Predictions of a model fitted to DFT:

| formula | space group | system | functional | remark | result |
|---|---|---|---|---|---|
| Ba2FeNbO6 | P-3m1 | Fe migration by the vacancy mechanism, charge: 3, path: the easiest | ML-r2SCAN on a learned potential's paths | - | migration barrier 2.08 eV |
| Hg2Mn2ScZr3 | I4/mmm | - | ML-r2SCAN, quasi-harmonic to first order | - | direction-averaged linear expansion coefficient αL(300 K) computed with the r2SCAN functional 12.0 ×10⁻⁶ K⁻¹ |
| Au(001) coating on Ti-ended 211 MAX-type Ti2SnC(0001) | - | - | ML-r2SCAN+rVV10 | this method failed a lab check | work of separation W_sep 4.49 J/m^2 |
| P2Rh8Zn3 | Cmmm | - | ML-DFT (r2SCAN) | - | predicted VBM–CBM gap 0.00 eV |
| LaZn5 on ZnO(000-1) | - | - | ML-r2SCAN with HSE06 band edges | this method failed a lab check | n-type Schottky barrier height -0.03 eV |
| amorphous Zn65Si22Hf13 oxide | - | - | ML-DFT (r2SCAN) | a learned potential made the glass | static dielectric constant 11.5 |
| Be4B on GaN(000-1) | - | - | ML-r2SCAN with HSE06 band edges | this method failed a lab check | n-type Schottky barrier height 0.50 eV |
| AlRbTe2 | I-42d | - | ML-HSE06+D3 | - | ε∞ 5.06 |